Surrogate-model predictions

monoclinic HfO2 (P21/c), As on O's site next to Nb on Hf's site
functional: ML-estimated HSE06
binding energy (positive if they attract) (As_O(+7) + Nb_Hf(+1) → As_O–Nb_Hf(+8)): -1.14 eV

3C-silicon carbide, diffusion of interstitial rhenium, doubly positive
functional: ML-estimated r2SCAN
migration barrier: 1.97 eV